Output of a DFT surrogate (not calculations).

| compound | space group | theory | estimated least direct gap [eV] |
|---|---|---|---|
| SiNbO4 | I41/amd | ML-HSE06 | 2.21 |
| Cd2Cs3Fr3F10 | P3m1 | ML-HSE06 | 5.95 |
| IrLaBa2F6 | P42/m | ML-r2SCAN | 2.19 |
| Li4H2BrF | P2/m | ML-HSE06 | 5.53 |
| Al2VCl8 | C2/c | ML-HSE06 | 4.58 |
| Ni3Cd4O7 | Immm | ML-HSE06 | 1.76 |
| AgCuHf2Cs2Se6 | P63mc | ML-HSE06 | 1.55 |
| IrBi2Se4Cl | C2/m | ML-r2SCAN+rVV10 | 0.88 |
| PtNiGd2O6 | P21/c | ML-r2SCAN+U | 2.34 |
| TlNaFr2F6 | C2 | ML-HSE06 | 5.27 |
| RhPO4 | P21/c | ML-r2SCAN+U | 1.44 |
| ScAgFr2I6 | Fm-3m | ML-r2SCAN+rVV10 | 2.29 |
| VNbO5 | Pnma | ML-r2SCAN | 2.38 |
| Li2SrMg2Te4 | R-3m | ML-HSE06 | 3.05 |
| C14H14Ag2 | P21 | ML-r2SCAN+rVV10 | 3.39 |
| Nb2TeGe3I4 | P-1 | ML-r2SCAN+rVV10 | 0.83 |
| Ga2Sr3O6 | R-3c | ML-HSE06 | 4.63 |
| Rb3TlTh2S6 | C2/m | ML-r2SCAN+rVV10 | 2.21 |
| MgAg2SiS4 | Pmn21 | ML-r2SCAN+rVV10 | 2.22 |
| MgBa3Te2S3 | P63/m | ML-HSEsol | 1.32 |
| Mg2SnNb2O8 | C2/c | ML-r2SCAN | 2.70 |
| Be2BiCsBr8 | P-1 | ML-HSE06 | 3.89 |
| AlInBa2O6 | C2/m | ML-HSE06 | 3.37 |
| RuSr4Sb2O12 | R-3m | ML-r2SCAN | 0.38 |